# Surrogate-model predictions (not first-principles results)

ML-r²SCAN+rVV10 run on amorphous As47Sr5Se48 (remark: a learned potential made the glass) finished: mean bond length = 2.491 Å